compound; method; remark; result
SrHfO3/BiGaO3 heterojunction on LaInO3(001); an ML model of a dielectric-dependent hybrid+SOC; this method failed a lab check; conduction band discontinuity ΔEc (positive if higher in BiGaO3) -2.28 eV
β-(Al0.75In0.25)2O3/β-(Al0.75Ga0.25)2O3 heterojunction on β-Al1.5In0.25Ga0.25O3(001); an ML model of a dielectric-dependent hybrid+SOC; this method failed a lab check; conduction band discontinuity ΔEc (positive if higher in β-Al1.5Ga0.5O3) 0.55 eV
PbHfO3/BiScO3 on NdScO3(001); an ML model of a dielectric-dependent hybrid+SOC; this method failed a lab check; conduction band discontinuity ΔEc (positive if higher in BiScO3) 0.10 eV
AgTaO3/BiAl0.5Lu0.5O3 heterojunction on AgNbO3(001); an ML model of a dielectric-dependent hybrid+SOC; this method failed a lab check; conduction band discontinuity ΔEc (positive if higher in BiAl0.5Lu0.5O3) 0.24 eV